README: all listed values are machine-learned estimates of what the stated method would give and should not be cited as calculations or measurements. Some random noise has been added.

When the interface between TiN(001) and M′-fergusonite-type YTaO4(010) containing Cl at a coverage of 0.11 ML (remark: not checked against measurements) is treated with surrogate r2SCAN, the separation energy per unit area (after relaxation, impurity kept on the side that minimizes the energy) is 0.2 J/m2.
If surrogate HSE06 is used for the first-neighbour pair formed by a single W interstitial and the Zr interstitial in HfSiO4, the resulting neutral complex binding energy is about 1.0 eV.
The surrogate r2SCAN prediction for the relaxed work of separation of the Pd(001)/X2 oxyorthosilicate-type Y2SiO5(-111) interface with 2.6 atoms of Cr per square nanometre (remark: not checked against measurements) is 0.8 J/m2.
Turning to Cr(110) on α-cristobalite-type SiO2(111) with 13.3 atoms/nm² of N between them (remark: not checked against measurements), the surrogate r2SCAN work of separation amounts to 0.2 J/m².
With the surrogate HSE06 functional, the binding energy (neutral pair relative to its separate neutral parts, positive if bound) for α-Al2O3 with As substituting for O sitting right next to Au occupying one Al site works out to about 2.8 eV.
Property: work of separation (relaxed separated slabs minus the joined interface, per unit area, with the impurity on its preferred side); system: W(110) in contact with Ta2C(01-11) (anti-CdI2 structure) across an interface containing N at a dose of 5.7e14 cm^-2 (remark: this method has passed no lab check, and failed one on pairs that react); surrogate r2SCAN+rVV10 value: 4.0 J/m2.
Checked the surrogate HSE06 neutral-state binding energy for Fe on the Ge sublattice adjacent to one Cr atom in an interstitial position in germanium and got about 2.3 eV.
For the vacancy-dopant cluster Al4V in Si after capturing an extra Mn atom between lattice sites, the surrogate HSE06 trapping energy (energy released when the neutral cluster binds one more neutral interstitial) is 1.9 eV.
Modelling the defect in Ge made by adding the Ag_i defect to a single CV defect with surrogate HSE06, one finds that the incremental binding energy (separate cluster and interstitial minus the combined complex, all neutral) is 4.5 eV.
In the case of Mo(110) on TaN-ended ε-Fe2N-type Ta2N(10-11) with an amount of B equivalent to 2/3 ML trapped beneath the film (remark: not checked against measurements), the impurity-modified work of separation from surrogate r2SCAN is about 3.5 J/m².
With surrogate HSE06, the pairwise binding energy for the nearest-neighbour configuration of P at a site normally held by Si and one Au atom in place of a host Si atom in SiGe, ordered as zinc blende (the real alloy is random) (remark: all defects neutral) is 1.0 eV.
